Machine-learning estimates, not calculations

Q: What does ML-r2SCAN+rVV10 give for Pd (111) [Fm-3m] grown on NbP (001) [I41md]?
A: The work of separation W_sep is 5 J/m2.

Q: What does ML-r2SCAN+rVV10 give for P4/mmm TaRu(101) on F-43m GaSb(110) (remark: this method failed a lab check: work of separation)?
A: The work of separation W_sep is 2.3 J/m2.

Q: What does ML-r2SCAN+rVV10 give for Sn (110) [I41/amd] grown on BaMg2P2 (10-11) [P-3m1] (remark: this method failed a lab check: work of separation)?
A: The work of separation W_sep is 0.8 J/m2.

Q: What does ML-r2SCAN+rVV10 give for the Rh (111)–Re-terminated rhenium diboride-structured ReB2 (0001) interface (remark: this method has passed no lab check, and failed one on pairs that react)?
A: The work of separation W_sep is 5.4 J/m2.